Estimated by a model fitted to DFT

With ML-estimated r2SCAN+rVV10, we obtain for Fm-3m LaSb(100) on C2/c BiVO4(11-1) (remark: this method failed a lab check: work of separation) a work of separation of 1.1 J m-2.